Predictions of a model fitted to DFT:

ML-r2SCAN+rVV10 with HSE06 band edges run on Cd (10-10)–monolayer PtS2 interface (remark: this method failed a lab check) finished: φBn = 0.72 eV
ML-r2SCAN+rVV10 with HSE06 band edges run on Bi (0001)–monolayer MoTe2 interface (remark: this method failed a lab check) finished: φBn = 0.30 eV
ML-r2SCAN+rVV10 with HSE06 band edges run on Co (10-10)–monolayer PtS2 interface (remark: this method failed a lab check) finished: φBn = 1.31 eV
ML-r2SCAN+rVV10 with HSE06 band edges run on HfN (100)–monolayer MoTe2 interface (remark: this method failed a lab check) finished: φBn = 0.50 eV
ML-r2SCAN+rVV10 with HSE06 band edges run on Pd (110)–monolayer WSSe (Se side down) interface (remark: this method failed a lab check) finished: φBn = 1.23 eV
ML-r2SCAN+rVV10 with HSE06 band edges run on monolayer SnO on ZrC(100) (remark: this method failed a lab check) finished: φBn = 1.81 eV
ML-r2SCAN+rVV10 with HSE06 band edges run on W (111)–monolayer PdS2 interface (remark: this method failed a lab check) finished: φBn = 1.31 eV
ML-r2SCAN+rVV10 with HSE06 band edges run on HfSiS–monolayer GeS interface (remark: this method failed a lab check) finished: φBn = 1.54 eV
ML-r2SCAN+rVV10 with HSE06 band edges run on AuAl2 (111)–monolayer SnSe2 interface (remark: this method failed a lab check) finished: φBn = 0.07 eV
ML-r2SCAN+rVV10 with HSE06 band edges run on Td-MoTe2–monolayer PtSe2 interface (remark: this method failed a lab check) finished: φBn = 0.81 eV
ML-r2SCAN+rVV10 with HSE06 band edges run on monolayer SnSe on RhTe2 (remark: this method failed a lab check) finished: φBn = 1.31 eV
ML-r2SCAN+rVV10 with HSE06 band edges run on monolayer PbI2 on Ir(111) (remark: this method failed a lab check) finished: φBn = 0.38 eV
ML-r2SCAN+rVV10 with HSE06 band edges run on Hf (0001)–monolayer HfSe2 interface (remark: this method failed a lab check) finished: φBn = 0.22 eV
ML-r2SCAN+rVV10 with HSE06 band edges run on monolayer WSSe (S side down) on VTe2 (remark: this method failed a lab check) finished: φBn = 0.84 eV
ML-r2SCAN+rVV10 with HSE06 band edges run on monolayer Bi2Te3 on In(101) (remark: this method failed a lab check) finished: φBn = -0.78 eV
ML-r2SCAN+rVV10 with HSE06 band edges run on TiS2–monolayer phosphorene interface (remark: this method failed a lab check) finished: φBn = 1.31 eV